| compound | symmetry | system | method | work function [eV] |
|---|---|---|---|---|
| Pd7Au4Cd | P-1 | (-121) surface | ML-RPBE | 4.96 |
| Hf5Te3 (hafnium telluride) | No. 193 | (11-20)-oriented surface | ML-r2SCAN meta-GGA | 3.79 |